compound & space group & theory & result \\
\hline
Cr$_2$Zn$_3$AlMnSr$_2$ & P$\bar{6}$m2, No. 187 & ML-r2SCAN & magnetization M 0.001 μ_B/atom \\
intermetallic Zr$_6$RuNi$_5$ & P2/m, No. 10 & ML-r2SCAN & absorption cross section per particle volume (C$_{abs}$/V) for a small sphere immersed in water, 400 to 700 nm 14.2 μm²/μm³ \\